Formula	Theory	Remark	Predicted band gap Eg including band-tail states [eV]
non-crystalline Ta₁₇.₇Si₁₇O₃₉.₉N₂₅.₅	ML-DFT-HSE06	a learned potential made the glass	3.2